Estimated by a model fitted to DFT

With estimated HSE06, we obtain for the Nb_Hf-Nb_Hf complex in monoclinic HfO2 an energy released by the reaction Nb_Hf(0) + Nb_Hf(0) → Nb_Hf–Nb_Hf(0) of 0.13 eV.

Calculations on F on O's site next to Nb on Al's site in alpha-Al2O3 [R-3c] with surrogate HSE06 yield a neutral complex dissociation energy of 1.85 eV.